Within an ML model of a dielectric-dependent hybrid with spin–orbit coupling, the AgTa0.25Nb0.75O3–SrTiO3 heterointerface (substrate: BiScO3(001)) (remark: this method failed a lab check) is found to have a valence band offset of AgTa0.25Nb0.75O3 with respect to SrTiO3 of 0.40 eV.
orthorhombic Sc21Sm7FrBO44 (space group Pmn21) was studied in ML-r2SCAN, where its ε_∞ equals 4.11.
Within ML-r2SCAN, monoclinic KC3O5N4H (space group P21/c) is found to have a hole effective mass m_h* of 11.7 m_0.
Within ML-r2SCAN+rVV10, bilayer TlSiTe3 (remark: this method failed a lab check) is found to have a work of adhesion of 0.307 J/m2.
monoclinic BaGe2F6 (space group C2/c) was studied in ML-r2SCAN0, where its predicted band gap equals 6.56 eV.
the Al0.125Ga0.875As–In0.75Ga0.25As0.125P0.875 heterointerface (substrate: GaAs(001)) was studied in ML-HSE06 with spin–orbit coupling (remark: this method failed a lab check), where its valence band offset of Al0.125Ga0.875As with respect to In0.75Ga0.25As0.125P0.875 equals 0.21 eV.
Within ML-r2SCAN on a learned potential's paths, diffusion of interstitial Sr in rhombohedral Sc4Sr3O9 (space group R32) (ion charge: 3, path: the easiest) is found to have a migration barrier of 0.76 eV.
The dilute limit of Sn doping in hexagonal Ba (barium) (space group P63/mmc) was studied in ML-r2SCAN, where its solution enthalpy referenced to the pure solute element equals -1.37 eV.
Within ML-r2SCAN with hybrid band edges, the AlGaAs2/Si0.9Sc0.1O1.95 interface (remark: a learned potential made the glass; this method failed a lab check) is found to have a conduction band offset (Si0.9Sc0.1O1.95 relative to AlGaAs2) of 2.90 eV.
Within ML-r2SCAN with HSE06 band edges, a Mn monovacancy in triclinic VMnBiO5 (space group P-1) (remark: further charges may be stable) is found to have an E(0/-) - E_VBM of 0.85 eV.
V3C (space group P6322) was studied in ML-r2SCAN (remark: without LO-TO splitting), where its maximum zone-center phonon frequency (no LO-TO splitting) equals 675 cm^-1.
cubic RhPd2ZrY4 (space group Fm-3m) was studied in ML-r2SCAN, quasi-harmonic to first order, where its r²SCAN orientation-averaged coefficient of linear thermal expansion at room temperature equals 11.0 ppm/°C.